These calculated values have been blurred a little, so none is exact

Compound, Symmetry, Case, Theory, Remark, Result
"hafnon, HfSiO4", -, single Y atom replacing Hf immediately neighbouring Si at a site normally held by Hf, approximate HSE06, the host may rearrange around Si_Hf–Y_Hf(+1); the host may rearrange around Si_Hf(+2), binding energy (Fermi level at the valence band's top) 0.47 eV
InGaZnO4, P2/m, "W occupying one In site and the Zn-on-Ga substitution side by side, an ordered alloy", approximate HSE06, W_In(+3) may not be converged, pair binding energy for a Fermi level at mid-gap 1.08 eV
4H-SiC, -, phosphorus on the carbon site next to a carbon interstitial, approximate HSE06, -, fixed-charge binding energy for P_C(+1) + C_i(-2) → P_C–C_i(-1) 0.89 eV
zinc-blende GaAs, -, As-on-Ga substitution and Mg at a site normally held by Ga on neighbouring sites, approximate HSE06, -, binding energy (positive if they attract) (As_Ga(+1) + Mg_Ga(-1) → As_Ga–Mg_Ga(0)) 0.54 eV
diamond, -, S in place of one C atom next to a H interstitial, approximate HSE06, -, neutral binding energy 2.76 eV
"Hf0.5Zr0.5O2 in hafnia's polar orthorhombic form, with Hf and Zr in alternate (001) planes", -, Ta occupying one Hf site immediately neighbouring N substituting for O, approximate HSE06, -, energy released by the reaction N_O(+1) + Ta_Hf(+1) → N_O–Ta_Hf(+2) 0.75 eV
diamond cubic Si, -, substitutional Ge on the Si site as a nearest neighbour of C occupying one Si site, approximate HSE06, -, binding energy evaluated at mid-gap -0.02 eV
baddeleyite (ZrO2), -, substitutional Al on the Zr sublattice paired with Si replacing a Zr atom, approximate HSE06, the host may rearrange around Al_Zr–Si_Zr(+2); the host may rearrange around Al_Zr(+1), equilibrium binding energy at the host's own trapped hole's level 0.65 eV
o-HfO2, Pca21, complex of a Sc_Hf substitution and scandium at a hafnium site, approximate HSE06, the host may rearrange around Sc_Hf–Sc_Hf(+1); the host may rearrange around Sc_Hf(+1), pair binding energy (Sc_Hf(0) + Sc_Hf(+1) → Sc_Hf–Sc_Hf(+1)) 1.28 eV
fluorite CaF2, -, first-neighbour pair formed by the F_i defect and a vacancy left by a missing Ca atom, approximate HSE06, the host may rearrange around v_Ca(0), charge-conserving binding energy for v_Ca(0) + F_i(0) → v_Ca–F_i(0) 1.35 eV
wurtzite AlN, P63mc, C replacing a N atom next to Ti on the Al site, approximate HSE06, -, binding energy associated with C_N(-1) + Ti_Al(+1) → C_N–Ti_Al(0) 0.96 eV
beta-Ga2O3, -, N substituting for O next to Sn substituting for Ga, approximate HSE06, -, energy released by the reaction N_O(+1) + Sn_Ga(+1) → N_O–Sn_Ga(+2) -0.76 eV
wurtzite GaN, P63mc, interstitial H next to a N_i interstitial, approximate HSE06, -, binding energy with the Fermi level at mid-gap 1.35 eV
wurtzite ZnO, P63mc, Li_Zn substitution beside chlorine on the oxygen site, approximate HSE06, Li_Zn probably holds its hole too weakly here, energy gain upon Cl_O(+1) + Li_Zn(-1) → Cl_O–Li_Zn(0) 1.22 eV
rhombohedral LaAlO3, R-3c, vacancy on the oxygen site beside hafnium on the aluminum site, approximate HSE06, -, binding energy for Hf_Al(+1) + v_O(+2) → Hf_Al–v_O(+3) -0.91 eV
θ-Al2O3, -, complex of magnesium substituting for aluminum and nitrogen substituting for oxygen, approximate HSE06, -, pair binding energy at total charge +1 1.5 eV